Calculated results with some random noise added

HfZrO4 (space group Pc), Al on Hf's site next to Mg on Hf's site, an ordered alloy
functional: approximate HSE06
remark: the host may rearrange around Al_Hf–Mg_Hf(0); the host may rearrange around Al_Hf–Mg_Hf(-1)
transition level above valence band (0/-1): 1.14 eV

zinc blende Si0.5Ge0.5, arsenic-oxygen pair (As_Si–O_i), compositionally ordered alloy
functional: approximate HSE06
remark: As_Si–O_i(+1) can rearrange into a lower defect
binding energy (positive if they attract) (between neutral defects): 0.18 eV

polar orthorhombic HfO2, diffusion of interstitial aluminum, +1 charge state
functional: approximate r²SCAN
migration barrier (along [0 0 1]): 1.63 eV

CuAu-I ordered In0.5Ga0.5As, zinc-zinc pair (Zn_Ga–Zn_Ga), compositionally ordered alloy
functional: approximate HSE06
binding energy (positive if they attract) (between neutral defects): -0.17 eV

ZrSiO4 (space group I41/amd), F on O's site next to F on O's site
functional: approximate HSE06
remark: the host may rearrange around F_O–F_O(-1); the host may rearrange around F_O(-1)
binding energy (positive if they attract) (F_O(-1) + F_O(0) → F_O–F_O(-1)): 0.71 eV

α-quartz GeO2 (space group P3121), vacancy of Ge next to a vacancy of O
functional: approximate HSE06
remark: the host may rearrange around v_Ge–v_O(-4); v_Ge–v_O(-4) may not be converged; v_Ge–v_O can rearrange into a lower defect; v_Ge(-4) may not be converged; v_Ge can rearrange into a lower defect
binding energy (positive if they attract) (v_Ge(-4) + v_O(0) → v_Ge–v_O(-4)): 1.58 eV

diamond cubic Si, tin-zinc pair (Sn_Si–Zn_Si)
functional: approximate HSE06
transition level above valence band (0/-1): -0.1 eV

zinc blende InP (space group F-43m), nitrogen-phosphorus pair (N_P–P_In)
functional: approximate HSE06
binding energy (positive if they attract) (between neutral defects): 0.95 eV

cubic ZnSe, chlorine-vacancy pair (Cl_Se–V_Zn)
functional: approximate HSE06
binding energy (positive if they attract) (between neutral defects): 2.53 eV

bixbyite In2O3 (space group Ia-3), aluminum-nitrogen pair (Al_In–N_O)
functional: approximate HSE06
remark: the host may rearrange around Al_In–N_O(+4)
binding energy (positive if they attract) (Al_In(0) + N_O(+4) → Al_In–N_O(+4)): 0.82 eV

zinc-blende GaAs (space group F-43m), Be on Ga's site next to O on As's site
functional: approximate HSE06
remark: the host may rearrange around Be_Ga–O_As(-2); the host may rearrange around O_As(-1)
binding energy (positive if they attract) (Be_Ga(-1) + O_As(-1) → Be_Ga–O_As(-2)): 0.32 eV

BN (space group F-43m), C on B's site next to a vacancy of N
functional: approximate HSE06
remark: C_B–v_N can rearrange into a lower defect; at or just beyond a band edge in HSE06
transition level above valence band (+3/+2): -0.19 eV

m-ZrO2, magnesium-yttrium pair (Mg_Zr–Y_Zr)
functional: approximate HSE06
binding energy (positive if they attract) (between neutral defects): 1.24 eV

wurtzite BeO, diffusion of interstitial hafnium, +4 charge state
functional: approximate r²SCAN
migration barrier (within the (0 0 1) plane): 2.35 eV

wurtzite ZnO (space group P63mc), Li on Zn's site next to Mg on Zn's site
functional: approximate HSE06
remark: a level of Li_Zn(0) may be missing; Li_Zn probably holds its hole too weakly here
binding energy (positive if they attract) (Li_Zn(0) + Mg_Zn(0) → Li_Zn–Mg_Zn(0)): -0.47 eV

α-quartz SiO2 (space group P3_221), carbon-sodium pair (C_Si–Na_i)
functional: approximate HSE06
remark: the host may rearrange around C_Si–Na_i(-1); C_Si–Na_i can rearrange into a lower defect; the host may rearrange around Na_i(-1)
binding energy (positive if they attract) (C_Si(0) + Na_i(-1) → C_Si–Na_i(-1)): 2.51 eV

antiferrodistortive SrTiO3, aluminum-fluorine pair (Al_Ti–F_O)
functional: approximate HSE06
remark: sensitive to the host's soft mode; the perfect host can distort, which the reference lacks
binding energy (positive if they attract) (Fermi level at the conduction band's bottom): 0.01 eV

Al2O3 (space group C2/m), Cl migration by the vacancy mechanism, θ-phase, on O's site, paired with a vacancy of O, charge +1
functional: approximate HSE06
remark: At the highest saddle the closed shell isn't the lowest electronic state
migration barrier (along [0 1 0]): 4.74 eV

4H-SiC, scandium-titanium pair (Sc_Si–Ti_Si)
functional: approximate HSE06
transition level above valence band (0/-1): 0.64 eV

orthorhombic Si2N2O, diffusion of interstitial tungsten, +2 charge state, unpaired electrons: 2
functional: approximate r²SCAN
remark: If the spin changes on the way, to 4 unpaired electrons, the barrier in r2SCAN could be as low as 0.76 eV; If the spin changes on the way, to 4 unpaired electrons, the barrier in HSE06 could be as low as 0.77 eV
migration barrier (along [0 0 1]): 1.13 eV

wurtzite GaN, iron-scandium pair (Fe_Ga–Sc_Ga)
functional: approximate HSE06
transition level above valence band (0/-1): 2.5 eV

YOF (space group R-3m), Si migration by the vacancy mechanism, rhombohedral, on Y's site, paired with a vacancy of Y, charge -2
functional: approximate r²SCAN
migration barrier (within the (0 0 1) plane): 3.08 eV

cubic Y2O3 (space group Ia-3), zinc substituting for yttrium (Zn_Y)
functional: approximate HSE06
remark: some electrons of Zn_Y(-3) may be the host's own
transition level above valence band (-1/-3): 5.21 eV

wurtzite AlN, calcium-gallium pair (Ca_Al–Ga_Al)
functional: approximate HSE06
transition level above valence band (0/-1): 1.13 eV

diamond (C), boron–vacancy pair (B_C–V_C)
functional: approximate HSE06
transition level above valence band (+1/0): 0.84 eV

hexagonal La2O3, diffusion of interstitial zirconium, +4 charge state
functional: approximate r²SCAN
migration barrier (within the (0 0 1) plane): 1.16 eV

2H-WSe2, phosphorus-rhenium pair (P_Se–Re_W)
functional: approximate HSE06
remark: the donor level of Re_W is probably too deep
binding energy (positive if they attract) (between neutral defects): 1.19 eV

zinc blende CdTe, diffusion of interstitial boron, +1 charge state
functional: approximate r²SCAN
migration barrier (in all three dimensions): 0.73 eV

TiO2 (space group I41/amd), Be migration by the interstitial mechanism, anatase, charge +2
functional: approximate r²SCAN
migration barrier (in all three dimensions): 1.64 eV

2H-MoS2, carbon-phosphorus pair (C_S–P_S)
functional: approximate HSE06
binding energy (positive if they attract) (C_S(0) + P_S(-1) → C_S–P_S(-1)): 0.68 eV

β-Ga2O3 (space group C2/m), carbon-silicon pair (C_O–Si_Ga)
functional: approximate HSE06
remark: C_O–Si_Ga(+5) may not be converged
binding energy (positive if they attract) (C_O(+4) + Si_Ga(+1) → C_O–Si_Ga(+5)): -0.82 eV

bcc W, diffusion of interstitial boron
functional: approximate r²SCAN
migration barrier (in all three dimensions): 1.58 eV